# Surrogate-model predictions

a-Ga0.37La0.36Ti0.27Ox by ML-r2SCAN+rVV10 (remark: a learned potential made the glass) -> Young modulus 93 GPa
a-Bi0.91Ta0.09Ox by ML-r2SCAN+rVV10 (remark: a learned potential made the glass) -> Young modulus 44.6 GPa
amorphous Si13C58H29 (1.864 g/cc) by ML-r2SCAN+rVV10 (remark: a learned potential made the glass) -> Young modulus 105 GPa
amorphous Si78B11H11 at 2.801 g/cm³ by ML-r2SCAN+rVV10 (remark: a learned potential made the glass) -> Young modulus 157 GPa
a-Nb0.48Ti0.36Ga0.16Ox by ML-r2SCAN+rVV10 (remark: a learned potential made the glass) -> Young modulus 88 GPa
a-B0.41Si0.3Al0.29Ox by ML-r2SCAN+rVV10 (remark: a learned potential made the glass) -> Young modulus 56 GPa
a-Ta0.72Zr0.24Si0.04Ox by ML-r2SCAN+rVV10 (remark: a learned potential made the glass) -> Young modulus 98 GPa
amorphous Nb65Ta22Hf13 oxide by ML-r2SCAN+rVV10 (remark: a learned potential made the glass) -> Young modulus 76 GPa
amorphous C77H23 at 2.482 g/cm³ by ML-r2SCAN+rVV10 (remark: a learned potential made the glass) -> Young modulus 380 GPa
a-S0.45Sb0.34Nb0.21 by ML-r2SCAN+rVV10 (remark: a learned potential made the glass) -> Young modulus 37.1 GPa
a-Si0.65Mg0.25B0.1Ox by ML-r2SCAN+rVV10 (remark: a learned potential made the glass) -> Young modulus 71 GPa
a-Se0.54Ga0.24As0.17Sb0.05 by ML-r2SCAN+rVV10 (remark: a learned potential made the glass) -> Young modulus 27.6 GPa
amorphous Si71Al29 oxynitride with 76% N by ML-r2SCAN+rVV10 (remark: a learned potential made the glass) -> Young modulus 217 GPa
a-Al0.74Ti0.26Ox by ML-r2SCAN+rVV10 (remark: a learned potential made the glass) -> Young modulus 153 GPa
amorphous La56Ta44 oxide by ML-r2SCAN+rVV10 (remark: a learned potential made the glass) -> Young modulus 85 GPa
a-Si0.41B0.34Ti0.25Ox by ML-r2SCAN+rVV10 (remark: a learned potential made the glass) -> Young modulus 50.9 GPa
a-Se0.72Hf0.22In0.06 by ML-r2SCAN+rVV10 (remark: a learned potential made the glass) -> Young modulus 33.4 GPa
a-Se0.61Ge0.32Ga0.07 by ML-r2SCAN+rVV10 (remark: a learned potential made the glass) -> Young modulus 22.5 GPa
a-Bi0.42S0.4Si0.13As0.05 by ML-r2SCAN+rVV10 (remark: a learned potential made the glass) -> Young modulus 23.6 GPa
a-Al0.66Ta0.34Ox by ML-r2SCAN+rVV10 (remark: a learned potential made the glass) -> Young modulus 128 GPa
amorphous aluminum gallium oxynitride (Al0.67Ga0.33O1.265N0.156) by ML-r2SCAN+rVV10 (remark: a learned potential made the glass) -> Young modulus 151 GPa
amorphous silicon yttrium aluminum oxynitride (Si0.4Y0.33Al0.27O1.035N0.443) by ML-r2SCAN+rVV10 (remark: a learned potential made the glass) -> Young modulus 128 GPa
amorphous Ti45Zr27Hf28 oxide by ML-r2SCAN+rVV10 (remark: a learned potential made the glass) -> Young modulus 135 GPa
amorphous Se47Nb31Zr22 oxide by ML-r2SCAN+rVV10 (remark: a learned potential made the glass) -> Young modulus 58 GPa
amorphous silicon aluminum yttrium oxynitride (Si0.46Al0.38Y0.16O1.195N0.357) by ML-r2SCAN+rVV10 (remark: a learned potential made the glass) -> Young modulus 129 GPa
a-Te0.43Se0.24S0.19Ge0.14 by ML-r2SCAN+rVV10 (remark: a learned potential made the glass) -> Young modulus 16.9 GPa
a-BYAlOx (B:Y:Al = 74:21:5) by ML-r2SCAN+rVV10 (remark: a learned potential made the glass) -> Young modulus 68 GPa
a-Se0.67As0.23Ag0.07S0.03 by ML-r2SCAN+rVV10 (remark: a learned potential made the glass) -> Young modulus 17.6 GPa
a-Se0.64Ca0.36 by ML-r2SCAN+rVV10 (remark: a learned potential made the glass) -> Young modulus 32.5 GPa
a-Ta0.45La0.29Al0.17Hf0.09Ox by ML-r2SCAN+rVV10 (remark: a learned potential made the glass) -> Young modulus 97 GPa
a-Sn0.79Nb0.13Ga0.08Ox by ML-r2SCAN+rVV10 (remark: a learned potential made the glass) -> Young modulus 122 GPa
a-Ge0.6Se0.31In0.09 by ML-r2SCAN+rVV10 (remark: a learned potential made the glass) -> Young modulus 53 GPa